Properties predicted by machine learning for known or invented materials.

We ran ML-DD-RSH-CAM on antisite N on the O sublattice in CdGaNO (#29) (remark: further charges may be stable) and found that its acceptor level (0/−) above E_v is 1.30 eV.
We ran an ML model of a learned potential on Al–Sr–O glass (28.3 at.% Al, 14.6 at.% Sr and 57.1 at.% O) and found that its mass per unit volume is 3.46 g/cm3.
We ran ML-r2SCAN+rVV10 on a V2C (010)/CaPdF6 (01-12) junction (remark: this method failed a lab check) and found that its interfacial work of separation is 5.75 J/m².
When the (0001) Au7Pd surface (#162) is calculated with ML-r2SCAN, the r²SCAN ΔE_ads(H) is 0.05 eV.
We ran ML-HSE06 + spin-orbit coupling on an AlN/AlN heterostructure on a (0001) AlSb substrate (remark: this method failed a lab check) and found that its electron barrier from the first layer into the second layer is 0.04 eV.
We ran ML-r2SCAN on Ga3In4N7 (#144) and found that its elastic shear modulus is 76 GPa.
We ran ML-r2SCAN on the Pt(Mn) alloy at 500 K and found that its Gibbs free energy of grain boundary segregation is 0.09 eV.
We ran ML-HSE06 on Al8Hf12N3 (#155) and found that its estimated electronic band gap is 0.00 eV.